{"formula": "Y2ScTiBi2", "sg": "P213", "xc": "ML-r2SCAN meta-GGA", "θD [K]": 251}